A fitted model's guesses for possibly hypothetical materials (not calculations):

Task: estimate the ML-HSE06 result for ScBr$_{3}$ [No. 167].
Answer: estimated least direct gap 3.96 eV